Estimates for ideal, clean interfaces

We ran surrogate r2SCAN+rVV10 on orthorhombic Cr3C2 (100)/cubic TaIr3 (100) and found that its separation work is 5.9 J/m^2.
When tetragonal SrNb4O6 (001)/cubic TbHg (100) is calculated with surrogate r2SCAN+rVV10, the separation work is 2.3 J/m^2.
When NbC (110) (rock salt structure) covered by Pd (001) is calculated with surrogate r2SCAN+rVV10 (remark: this method has passed no lab check, and failed one on pairs that react), the ideal work of separation (W_sep) is 4.1 J/m^2.
When tetragonal NbAs (101)/orthorhombic InI (001) is calculated with surrogate r2SCAN+rVV10 (remark: this method failed a lab check: work of separation), the separation work is 1 J/m^2.